Surrogate-model predictions

| formula | system | theory | binding energy (positive if they attract) (Si_O(+6) + H_i(+1) → Si_O–H_i(+7)) [eV] |
|---|---|---|---|
| baddeleyite-type hafnium dioxide | H–Si defect pair (Hᵢ–Si(O)) | estimated HSE | -1.27 |